Machine-learning estimates, not calculations

formula	space group	case	theory	result
cubic diamond (C)	-	K–As complex (KC–AsC)	estimated DFT-HSE06	complex binding energy (isolated defects minus complex) for neutral defects 6.44 eV
monoclinic ZrO2	-	N–Mo complex (N_i–Mo_Zr)	surrogate DFT-HSE06	complex binding energy (isolated defects minus complex) for (Mo_Zr-N_i) (q = -2) formed from Mo_Zr (q = 0) + N_i (q = -2) 0.34 eV
HfZrO4	Pc	F on O's site next to Sc on Zr's site, an ordered alloy	ML-DFT-HSE06	complex binding energy (isolated defects minus complex) for (F_O-Sc_Zr) (q = -2) formed from F_O (q = -1) + Sc_Zr (q = -1) 0.12 eV
HfO2	Pca21	Li on Hf's site next to interstitial Li	ML-estimated DFT-HSE06	complex binding energy (isolated defects minus complex) for Fermi level at the host's own trapped hole's level 0.71 eV
wurtzite GaN	#186	Li–S complex (Li_i–S_N)	estimated DFT-HSE06	complex binding energy (isolated defects minus complex) for (S_N-Li_i) (q = +2) formed from S_N (q = +1) + Li_i (q = +1) -0.42 eV
monoclinic Ga2O3	-	W–Hf complex (WGa–HfGa)	estimated DFT-HSE06	complex binding energy (isolated defects minus complex) for (Hf_Ga-W_Ga) (q = +1) formed from Hf_Ga (q = +1) + W_Ga (q = 0) 0.07 eV
rutile SnO2	-	N–As complex (NO–AsO)	estimated DFT-HSE06	complex binding energy (isolated defects minus complex) for (As_O-N_O) (q = +4) formed from As_O (q = +4) + N_O (q = 0) 3.14 eV
diamond cubic Si	Fd-3m	N on Si's site next to interstitial Be	surrogate DFT-HSE06	complex binding energy (isolated defects minus complex) for EF at midgap 2.21 eV
A-type La2O3	-	Cl–B complex (Cl_i–B_La)	surrogate DFT-HSE06	complex binding energy (isolated defects minus complex) for (B_La-Cl_i) (q = 0) formed from B_La (q = 0) + Cl_i (q = 0) 1.12 eV
theta-Al2O3	C2/m	Na on Al's site next to interstitial F	estimated DFT-HSE06	complex binding energy (isolated defects minus complex) for EF at midgap -0.45 eV
4H-SiC	-	Ga–B complex (GaC–BC)	estimated DFT-HSE06	complex binding energy (isolated defects minus complex) for (B_C-Ga_C) (q = -2) formed from B_C (q = -1) + Ga_C (q = -1) -0.44 eV
alpha-quartz SiO2	-	F–Cr complex (F_i–Cr_i)	estimated DFT-HSE06	complex binding energy (isolated defects minus complex) for EF at the CBM -0.01 eV
InGaZnO4	P2/m	Nb on Zn's site next to a vacancy of Ga, an ordered alloy	estimated DFT-HSE06	complex binding energy (isolated defects minus complex) for neutral defects 6.34 eV
α-SnO	#129	Ti–Mg complex (TiSn–MgSn)	ML-predicted DFT-HSE06	complex binding energy (isolated defects minus complex) for (Mg_Sn-Ti_Sn) (q = 0) formed from Mg_Sn (q = 0) + Ti_Sn (q = 0) 0.05 eV
bixbyite In2O3	Ia-3	interstitial H next to interstitial Ni	ML-estimated DFT-HSE06	complex binding energy (isolated defects minus complex) for (H_i-Ni_i) (q = +1) formed from H_i (q = +1) + Ni_i (q = 0) 0.27 eV
zinc-blende InP	-	Mo–Cl complex (MoIn–ClP)	estimated DFT-HSE06	complex binding energy (isolated defects minus complex) for EF at the VBM -0.84 eV